Surrogate-model predictions

formula	functional	remark	ideal work of separation [J/m^2]
ZrSe3(001) (P2_1/m) deposited on Bi2O2Se(103) (I4/mmm)	ML-estimated r2SCAN+rVV10	-	0.36
Mo2N(001) (I4_1/amd) deposited on RbBr(100) (Fm-3m)	ML-estimated r2SCAN+rVV10	this method failed a lab check: work of separation	0.47
HoTl(111) (Pm-3m) deposited on V5Si3(101) (I4/mcm)	ML-estimated r2SCAN+rVV10	-	3.07
Ba2SnO4(001) (I4/mmm) deposited on BaZnO2(01-12) (P3_121)	ML-estimated r2SCAN+rVV10	-	0.79
Ti(0001) (P6_3/mmc) deposited on TaO2(101) (P4_2/mnm)	ML-estimated r2SCAN+rVV10	-	3.71
CuSe2(010) (Pnnm) deposited on SrGa4(112) (I4/mmm)	ML-estimated r2SCAN+rVV10	-	1.11
GaP(110) (F-43m) deposited on CaI2(0001) (P-3m1)	ML-estimated r2SCAN+rVV10	-	0.18
Hf3Si2(100) (P4/mbm) deposited on TaN(100) (Fm-3m)	ML-estimated r2SCAN+rVV10	-	3.09
NbAs(103) (I4_1md) deposited on Y2O3(110) (Ia-3)	ML-estimated r2SCAN+rVV10	this method failed a lab check: work of separation	1.27
SrCuAs(10-12) (P6_3/mmc) deposited on RbPrSe2(0001) (R-3m)	ML-estimated r2SCAN+rVV10	-	0.4
C2/m Ni3Sn4(001) on P6/mmm VB2(10-12)	ML-estimated r2SCAN+rVV10	-	3.26
LuMg(100) (Pm-3m) deposited on C(100) (Fd-3m)	ML-estimated r2SCAN+rVV10	this method failed a lab check: work of separation	5.27
Ti2GaN(0001) (P6_3/mmc) deposited on Pd7Se4(100) (P2_12_12)	ML-estimated r2SCAN+rVV10	-	4.23
Mo(110) (Im-3m) deposited on Sc3InN(110) (Pm-3m)	ML-estimated r2SCAN+rVV10	-	2.66
Al(110) (Fm-3m) deposited on Ba5Nb4O15(0001) (P-3m1)	ML-estimated r2SCAN+rVV10	this method failed a lab check: work of separation	0.7
Ca2Sn(100) (Pnma) deposited on SrSe(100) (Fm-3m)	ML-estimated r2SCAN+rVV10	-	0.73
TaGe2(0001) (P6_222) deposited on Ti3InN(110) (Pm-3m)	ML-estimated r2SCAN+rVV10	-	3.85
VRh3(110) (Pm-3m) deposited on LaCuO3(11-20) (R-3c)	ML-estimated r2SCAN+rVV10	-	4.12
NiSi2(111) (Fm-3m) deposited on NbGa3(001) (I4/mmm)	ML-estimated r2SCAN+rVV10	-	2.48
LaB6(111) with a Cr(110) overlayer	ML-estimated r2SCAN+rVV10	this method has passed no lab check, and failed one on pairs that react	3.12
FePt(101) (P4/mmm) deposited on TaSi2(10-10) (P6_422)	ML-estimated r2SCAN+rVV10	-	3.54
FePt(100) (P4/mmm) deposited on OsAl2(110) (I4/mmm)	ML-estimated r2SCAN+rVV10	this method failed a lab check: work of separation	3.53
Y3Ge5(001) (Fdd2) deposited on Mo2GaC(0001) (P6_3/mmc)	ML-estimated r2SCAN+rVV10	-	3.64
KAuO2(001) (Pmmm) deposited on BaZnO2(10-10) (P3_121)	ML-estimated r2SCAN+rVV10	-	0.69